Estimates for ideal, clean interfaces

crystal, functional, remark, result
hexagonal TiB2(0001) on top of rhombohedral TlSbTe2(0001), ML-predicted r²SCAN+rVV10, this method failed a lab check: work of separation, work of interfacial separation 2.03 J/m^2
orthorhombic perovskite SrNbO3(010) on top of C49 ZrSi2(010), ML-predicted r²SCAN+rVV10, -, work of interfacial separation 2.55 J/m^2
hexagonal Co(0001) on top of orthorhombic PtGe(101), ML-predicted r²SCAN+rVV10, -, work of interfacial separation 3.29 J/m^2
P4/mmm TiAl(001) on P-3m1 MgAl2C2(0001), ML-predicted r²SCAN+rVV10, this method failed a lab check: work of separation, work of interfacial separation 2.95 J/m^2
orthorhombic ZrPtGe(100) on top of NaCl-type HoS(100), ML-predicted r²SCAN+rVV10, -, work of interfacial separation 2.27 J/m^2
Cu3Au-type NbIr3(111) on top of cubic CaF2(110), ML-predicted r²SCAN+rVV10, this method failed a lab check: work of separation, work of interfacial separation 0.8 J/m^2
Ag(111) deposited on PdSi(011), ML-predicted r²SCAN+rVV10, "this method has passed no lab check, and failed one on pairs that react", work of separation (WoS) 2.1 J/m^2
hexagonal Zr5Al3C(10-11) on top of tetragonal Nd2O2Te(103), ML-predicted r²SCAN+rVV10, this method failed a lab check: work of separation, work of interfacial separation 1.71 J/m^2
rutile-type RuO2(101) on top of cubic Si(100), ML-predicted r²SCAN+rVV10, this method failed a lab check: work of separation, work of interfacial separation 2.9 J/m^2
TiAl(101) deposited on MoB(112), ML-predicted r²SCAN+rVV10, "this method has passed no lab check, and failed one on pairs that react", work of separation (WoS) 4.23 J/m^2
face-centered cubic Pt(111) on top of tetragonal CuAl2(211), ML-predicted r²SCAN+rVV10, -, work of interfacial separation 4.57 J/m^2
cubic HfW2(111) on top of cubic HfB12(111), ML-predicted r²SCAN+rVV10, -, work of interfacial separation 8.33 J/m^2
tetragonal FePd(101) on top of tetragonal YSi2(101), ML-predicted r²SCAN+rVV10, -, work of interfacial separation 2.91 J/m^2
face-centered cubic Rh(100) on top of rhombohedral LiTaO3(11-20), ML-predicted r²SCAN+rVV10, this method failed a lab check: work of separation, work of interfacial separation 1.66 J/m^2
cubic YP(100) on top of tetragonal Ni3P(100), ML-predicted r²SCAN+rVV10, -, work of interfacial separation 2.31 J/m^2
P63/mmc Os(0001) on P42/nmc HfO2(101), ML-predicted r²SCAN+rVV10, this method failed a lab check: work of separation, work of interfacial separation 1.63 J/m^2
Im-3m V(110) on P-4m2 CdZnTe2(112) [zincblende (110)], ML-predicted r²SCAN+rVV10, this method failed a lab check: work of separation, work of interfacial separation 2.01 J/m^2
cubic CoSi2(111) on top of tetragonal SnO(001), ML-predicted r²SCAN+rVV10, this method failed a lab check: work of separation, work of interfacial separation 0.64 J/m^2
hexagonal WC(11-20) on top of hexagonal La(0001), ML-predicted r²SCAN+rVV10, -, work of interfacial separation 3.34 J/m^2
tetragonal Zr3Te(101) on top of CrVO4-type InVO4(010), ML-predicted r²SCAN+rVV10, this method failed a lab check: work of separation, work of interfacial separation 3.21 J/m^2
cubic Ir(110) on top of tetragonal AlGaAs2(112) [zincblende (110)], ML-predicted r²SCAN+rVV10, this method failed a lab check: work of separation, work of interfacial separation 3.17 J/m^2
Fm-3m K2Se(111) on P42/nmc ZrO2(100), ML-predicted r²SCAN+rVV10, -, work of interfacial separation 0.49 J/m^2
hexagonal PtSn(10-10) on top of cubic CoSi(111), ML-predicted r²SCAN+rVV10, -, work of interfacial separation 2.62 J/m^2
Co2Si-type Ni2Ge(101) on top of α-Tl(10-10), ML-predicted r²SCAN+rVV10, -, work of interfacial separation 1.52 J/m^2
cubic MnSe(100) on top of tetragonal Sr4As2O(001), ML-predicted r²SCAN+rVV10, -, work of interfacial separation 0.79 J/m^2
hexagonal MoS2(0001) on top of hexagonal GaS(0001), ML-predicted r²SCAN+rVV10, -, work of interfacial separation 0.29 J/m^2
tetragonal CdZnTe2(001) [zincblende (100)] on top of cubic PbTiO3(100), ML-predicted r²SCAN+rVV10, -, work of interfacial separation 0.6 J/m^2
Cmcm Zr3AlN(010) on Fm-3m Au(110), ML-predicted r²SCAN+rVV10, -, work of interfacial separation 4.1 J/m^2
cubic HfO2(111) on top of orthorhombic Pb3O4(110), ML-predicted r²SCAN+rVV10, -, work of interfacial separation 0.7 J/m^2
CsCl-type TiTc(110) on top of tetragonal MgF2(110), ML-predicted r²SCAN+rVV10, this method failed a lab check: work of separation, work of interfacial separation 0.76 J/m^2
Fm-3m Rb2O(100) on Pnma CaSc2O4(001), ML-predicted r²SCAN+rVV10, -, work of interfacial separation 0.46 J/m^2
W(110) deposited on zinc blende-structured SiC(110), ML-predicted r²SCAN+rVV10, this method failed its lab check, work of separation (WoS) 4.02 J/m^2